Rough figures, taken from calculations and perturbed at random

approximate HSE gives a defect pair of a Be substitutional on Ga and the Ga vacancy (BeGa–VGa) in wurtzite gallium(III) nitride (P63mc) (remark: Be_Ga–v_Ga(0) can rearrange into a lower defect; Be_Ga–v_Ga can rearrange into a lower defect) a (−/0) thermodynamic transition level above the valence band edge of 1.1 eV.
approximate HSE gives a defect pair of a N substitutional on O and a Sr substitutional on Zr (NO–SrZr) in monoclinic zirconium dioxide (P21/c) (remark: N_O–Sr_Zr(+5) may not be converged) a (3+/5+) thermodynamic transition level above the valence band edge of 0.37 eV.
approximate HSE predicts that migration of the Ga interstitial in wurtzite aluminum nitride (P63mc) (triply positive) has a migration energy barrier Em parallel to the (0 0 1) plane of 1.7 eV.
approximate r²SCAN gives As migration by the interstitial mechanism in ZnS (F-43m) (zinc-blende, charge +1) a migration barrier for 3D diffusion of 1.08 eV.
approximate r²SCAN predicts that Br migration by the interstitial mechanism in In2O3 (Ia-3) (bixbyite, charge -1) (remark: In r2SCAN a form with the displaced host atom further from the guest, or the host further rearranged, lies up to 0.3 eV below the lowest compact form) has a migration barrier for 3D diffusion of 1.67 eV.
approximate HSE gives B on Si's site next to Ga on Si's site in zinc-blende SiGe (F-43m) (an ordered alloy) (remark: B_Si–Ga_Si(-2) can rearrange into a lower defect; B_Si(-1) can rearrange into a lower defect) a binding energy of the complex (B_Si⁻ + Ga_Si⁻ -> (B_Si-Ga_Si)²⁻, isolated defects minus complex) of -0.55 eV.
approximate HSE predicts that a defect pair of a substitutional Sn dopant and the C self-interstitial (Sn_C–C_i) in cubic diamond (carbon) (remark: Sn_C–C_i(+2) may not be converged; Sn_C–C_i(+1) may not be converged; at or just beyond a band edge in HSE06) has a (+/2+) thermodynamic transition level above the valence band edge of 0.27 eV.
approximate HSE predicts that a defect pair of a Ti substitutional on Hf and an Y substitutional on Hf (TiHf–YHf) in tetragonal hafnium orthosilicate (HfSiO4) (I41/amd) has a (0/+) thermodynamic transition level above the valence band edge of 0.55 eV.
approximate HSE predicts that a defect pair of an interstitial H atom and the O self-interstitial (H_i–O_i) in polar orthorhombic hafnia (Pca21) has a binding energy of the complex (H_i⁻ + O_i²⁻ -> (H_i-O_i)³⁻, isolated defects minus complex) of 0.56 eV.
approximate HSE predicts that a defect pair of a La substitutional on Zr and a Ti substitutional on Hf (LaZr–TiHf) in monoclinic ordered Hf0.5Zr0.5O2 (Pc) (alloy with ordered site occupancy) has a (−/0) thermodynamic transition level below the conduction band edge of 4.64 eV.
approximate r²SCAN gives migration of the Pd interstitial in θ-aluminum oxide (C2/m) (doubly positive) a migration energy barrier along the [0 1 0] direction of 0.68 eV.
approximate HSE predicts that B on Ge's site next to Sb on Ge's site in diamond-cubic Ge (Fd-3m) has a binding energy of the complex (B_Ge⁻ + Sb_Ge⁺ -> (B_Ge-Sb_Ge)⁰, isolated defects minus complex) of 0.6 eV.
approximate HSE gives a defect pair of a Si substitutional on Ga and the Ga vacancy (SiGa–VGa) in β-gallium(III) oxide (C2/m) (remark: the host may rearrange around Si_Ga–v_Ga(+1); Si_Ga–v_Ga can rearrange into a lower defect) a (2−/+) thermodynamic transition level above the valence band edge of 1.9 eV.
approximate HSE predicts that interstitial O next to interstitial O in beta-Si3N4 (P63/m) (remark: O_i–O_i can rearrange into a lower defect) has a binding energy of the complex (O_i⁻ + O_i⁰ -> (O_i-O_i)⁻, isolated defects minus complex) of 1.48 eV.
approximate r²SCAN gives migration of the Mg interstitial in garnet Y3Al5O12 (Ia-3d) (doubly positive) a migration barrier for 3D diffusion of 0.65 eV.
approximate HSE predicts that a defect pair of a Sc substitutional on Si and the C vacancy (ScSi–VC) in 4H-silicon carbide (P63mc) has a (2−/−) thermodynamic transition level above the valence band edge of 2.95 eV.
approximate HSE gives a defect pair of a Sn substitutional on In and the O self-interstitial (Sn_In–O_i) in monoclinic IGZO (InGaZnO4) (P2/m) (alloy with ordered site occupancy) a binding energy of the complex (Sn_In⁺ + O_i⁺ -> (Sn_In-O_i)²⁺, isolated defects minus complex) of -0.9 eV.
approximate HSE predicts that a defect pair of a Mg substitutional on Al and the La vacancy (MgAl–VLa) in rhombohedral perovskite LAO has a binding energy of the complex (Mg_Al⁻ + V_La³⁻ -> (Mg_Al-V_La)⁴⁻, isolated defects minus complex) of -0.37 eV.
approximate r²SCAN predicts that migration of the As interstitial in zircon-type ZrSiO4 (I41/amd) (triply positive) has a migration energy barrier along the [0 0 1] direction of 1.07 eV.
approximate HSE gives a defect pair of a substitutional B dopant and an interstitial Mn atom (B_Si–Mn_i) in diamond cubic silicon (Fd-3m) a (0/+) thermodynamic transition level above the valence band edge of 0.61 eV.
approximate HSE gives Nb on Ti's site next to a vacancy of Sr in tetragonal SrTiO3 (I4/mcm) (remark: sensitive to the host's soft mode; the perfect host can distort, which the reference lacks; the host may rearrange around v_Sr(0)) a binding energy of the complex (neutral defects, isolated defects minus complex) of 2.68 eV.
approximate HSE gives a defect pair of antisite As on the Ga sublattice and a C substitutional on As (AsGa–CAs) in zinc blende gallium(III) arsenide (F-43m) a binding energy of the complex (As_Ga²⁺ + C_As⁻ -> (As_Ga-C_As)⁺, isolated defects minus complex) of 0.48 eV.
approximate HSE gives a defect pair of a C substitutional on O and a C substitutional on O (CO–CO) in quartz (silicon dioxide) (P3221) (remark: the host may rearrange around C_O–C_O(+2)) a (0/2+) thermodynamic transition level above the valence band edge of 2.6 eV.
approximate HSE gives a defect pair of a N substitutional on O and the O vacancy (NO–VO) in cassiterite (stannic oxide) a (+/2+) thermodynamic transition level above the valence band edge of 1.38 eV.